# Machine-learning estimates for materials that may not exist

According to ML-r2SCAN+rVV10, HfZrO4(101) (P-1) [baddeleyite (-101)] covered by Sb2S3(100) (Pnma) has a shortest distance across of 2.1 Å.
According to ML-r2SCAN+rVV10, WSi2(001) (I4/mmm) covered by CdS(111)A (F-43m) has a shortest distance across of 2.2 Å.